compound & space group & system & method & remark & defect formation enthalpy with the Fermi energy at midgap [eV] \\
\hline
SrTiTeO5 & P4/mmm, no. 123 & point defect V_{O}, under the most favorable growth conditions for the defect & ML-r2SCAN with HSE06 band edges & further charges may be stable & 0.49 \\